# Output of a DFT surrogate for known or invented materials

[ML-r2SCAN] Sr5Ga2Fe4H16 (space group #160): shear modulus = 37.1 GPa